Estimates from a network trained on simulations for materials that may not exist:

When gypsum (CaSO$_4$·2H$_2$O) is calculated with ML-HSE06, the high-frequency relative permittivity is 2.3. We ran ML-RPBE on MgZrAgAu (1 1 0) (No. 216) and found that its N adsorption energy (RPBE) is -1.8 eV.